# Estimates from a network trained on simulations for possibly hypothetical materials (not calculations)

| crystal | space group | system | functional | migration barrier Em [eV] |
|---|---|---|---|---|
| nickel carbide (Ni3C) | P6322 | vacancy-mediated C self-diffusion, path: the easiest | ML-r2SCAN on a learned potential's paths | 1.35 |
| ZrSi | Pnma | Si migration by the vacancy mechanism, path: the easiest | ML-r2SCAN on a learned potential's paths | 0.93 |
| HfZrSn2O6 | Pc | vacancy-mediated O self-diffusion, ion charge: -2, path: the easiest | ML-HSE06 on a learned potential's paths | 0.66 |
| Y2Sc4Ir6O21 | Fd-3m | vacancy-mediated O self-diffusion, ion charge: -2, path: the easiest | ML-HSE06 on a learned potential's paths | 1.12 |
| SmCuIn | P-62m | In_{i} diffusion, path: the easiest | ML-r2SCAN on a learned potential's paths | 0.30 |
| magnesium germanium phosphide (MgGeP2) | I-42d | vacancy-mediated Mg self-diffusion, ion charge: 2, path: the easiest | ML-HSE06 on a learned potential's paths | 0.64 |
| TaW2C3 | P-62m | vacancy-mediated C self-diffusion, path: the easiest | ML-r2SCAN on a learned potential's paths | 3.60 |
| CsErS2 | P63/mmc | S migration by the interstitial mechanism, path: the easiest | ML-r2SCAN+rVV10 on a learned potential's paths | 0.39 |
| Ba8AgP5 | P2221 | Ag_{i} diffusion, ion charge: 3, path: the easiest | ML-r2SCAN on a learned potential's paths | 0.39 |
| YHf3Fe3Ge8 | Cmcm | Ge_{i} diffusion, path: the easiest | ML-r2SCAN on a learned potential's paths | 0.50 |
| MnAlAg | P4/nmm | Al_{i} diffusion, path: the easiest | ML-r2SCAN on a learned potential's paths | 0.48 |
| Mg7SiAs2Se12 | Fm-3m | vacancy-mediated Se self-diffusion, ion charge: -2, path: the easiest | ML-HSE06 on a learned potential's paths | 1.29 |
| scandium tungstate (Sc2W3O12) | C2/c | vacancy-mediated Sc self-diffusion, ion charge: 3, path: the easiest | ML-r2SCAN on a learned potential's paths | 2.16 |
| Zr2SnSi3 | Pmmn | Sn_{i} diffusion, path: the easiest | ML-r2SCAN on a learned potential's paths | 0.44 |
| orthorhombic perovskite lanthanum manganite | - | O_{i} diffusion, ion charge: -2, path: the easiest | ML-r2SCAN+U on a learned potential's paths | 0.53 |
| CaNi2P2 | I4/mmm | Ca_{i} diffusion, path: the easiest | ML-r2SCAN on a learned potential's paths | 0.41 |
| AlSb | F-43m | Al migration by the vacancy mechanism, charge: 3, path: the easiest | ML-r2SCAN+rVV10 on a learned potential's paths | 1.63 |
| Co5Ni4B | P4/m | vacancy-mediated B self-diffusion, path: the easiest | ML-r2SCAN on a learned potential's paths | 1.81 |
| MnTi2O6 | Pbcn | vacancy-mediated O self-diffusion, ion charge: -2, path: the easiest | ML-r2SCAN+U on a learned potential's paths | 1.08 |
| Sr2Sc2Te5 | Immm | Sc migration by the interstitial mechanism, charge: 3, path: the easiest | ML-HSE06 on a learned potential's paths | 1.20 |
| SrYMoTe3 | Cmcm | vacancy-mediated Mo self-diffusion, ion charge: 1, path: the easiest | ML-HSE06 on a learned potential's paths | 1.99 |
| YMn2AlO5 | P-1 | vacancy-mediated Mn self-diffusion, ion charge: 2, path: the easiest | ML-r2SCAN+U on a learned potential's paths | 1.05 |
| Ba2HfOS3 | I4/mmm | S migration by the vacancy mechanism, charge: 2, path: the easiest | ML-r2SCAN on a learned potential's paths | 0.97 |
| Sb4As2Te3 | P-6m2 | vacancy-mediated As self-diffusion, path: the easiest | ML-r2SCAN+rVV10 on a learned potential's paths | 1.26 |